Estimates for ideal, clean interfaces

MnPd (001)/Mo (100) / ML-estimated r2SCAN+rVV10 / work of separation: 4.43 J m⁻²
CoSi2 (111)/AuZn (100) / ML-estimated r2SCAN+rVV10 / work of separation: 2.54 J m⁻²
Pb (110)/Sr3BiN (100) / ML-estimated r2SCAN+rVV10 (remark: this method failed a lab check: work of separation) / work of separation: 0.95 J m⁻²
P42/mnm MoO2(001) on P2/c GdTaO4(11-1) / ML-estimated r2SCAN+rVV10 (remark: this method failed a lab check: work of separation) / work of separation: 1.75 J m⁻²
Co2FeGa (111)/RuSi (100) / ML-estimated r2SCAN+rVV10 (remark: this method failed a lab check: work of separation) / work of separation: 4.79 J m⁻²
LaSF (001)/Na2PtO2 (001) / ML-estimated r2SCAN+rVV10 / work of separation: 0.5 J m⁻²
TmIn3 (110)/cubic La (111) / ML-estimated r2SCAN+rVV10 / work of separation: 2.18 J m⁻²
Nb3Te (111)/A15 W (111) / ML-estimated r2SCAN+rVV10 / work of separation: 5.83 J m⁻²
BAs (110)/Ca3WO6 (10-1) / ML-estimated r2SCAN+rVV10 / work of separation: 1.37 J m⁻²
ZrN (100)/KCl (110) / ML-estimated r2SCAN+rVV10 (remark: this method failed a lab check: work of separation) / work of separation: 0.45 J m⁻²
Al (110)/CsBr (100) / ML-estimated r2SCAN+rVV10 (remark: this method failed a lab check: work of separation) / work of separation: 0.29 J m⁻²
Ag3Sn (100)/TaB2 (0001) / ML-estimated r2SCAN+rVV10 / work of separation: 3.37 J m⁻²